Surrogate-model predictions

bixbyite Sc2O3, B occupying one Sc site adjacent to Mg on the Sc sublattice | ML-HSE06 (remark: shallow levels aren't counted) | (-1/-3) level measured from the valence band maximum 5.53 eV
monoclinic HfO2 (space group P21/c), In_Hf-N_i pair | surrogate HSE06 (remark: shallow levels aren't counted) | ε(+3/+2) referenced to the valence band edge 0.12 eV
sapphire (Al2O3), defect pair of an arsenic-on-aluminum substitution and vanadium at an interstitial site | surrogate HSE (remark: shallow levels aren't counted) | transition level above valence band (+4/+2) 2.67 eV
alpha-quartz SiO2, one K atom in an interstitial position and Sn substituting for Si on neighbouring sites | ML-HSE06 (remark: shallow levels aren't counted) | +1/-1 level relative to the VBM 4.98 eV